Estimates for ideal, clean interfaces

Compound, Functional, Remark, Interfacial work of separation [J m-2]
PtCoO₂(0001) [R-3m] on top of AgBr(100) [Fm-3m], ML-r²SCAN+rVV10, this method failed a lab check: work of separation, 2.24
BaNbO₃(100) [Pm-3m] on top of Y₃Ge₅(011) [Fdd2], ML-r²SCAN+rVV10, -, 1.95
Ti₅Se₄(100) [I4/m] on top of HfW₂(111) [Fd-3m], ML-r²SCAN+rVV10, -, 2.23
YTaO₄(−111)–Co(0001) interface, ML-r²SCAN+rVV10, this method failed a lab check: a work of adhesion's change between two substrates, 1.15